1. BaF₆Ni₂ (101̄1) surface in P3̄1m: ML-r²SCAN+U+rVV10 ionization energy 6.98 eV
2. As4S3 in Pnma: ML-HSE06+D3 predicted band gap Eg 2.80 eV